Approximate values: calculated results with some random noise added.

We report the approximate r2SCAN GB segregation free energy for Ni-doped Ag at 800 K as -0.38 eV.
For the Pt2Ga3/α-Ga2O3(0001) metal-semiconductor junction (remark: this method failed its lab check), approximate r²SCAN with HSE06 band edges gives the n-type Schottky barrier height as 1.4 eV.
If approximate r²SCAN with HSE06 band edges is used for the W/Ge(111) metal-semiconductor junction, the resulting p-type Schottky barrier height is 0.2 eV.
With exchange and correlation described by approximate HSE06, the partitioning energy (bulk Al0.25Ga0.75As minus bulk GaAs) for a substitutional Ge impurity (Al or Ga site) at the Al0.25Ga0.75As/GaAs(001) interface (1.56·10¹⁴ at./cm²) is -0.08 eV.
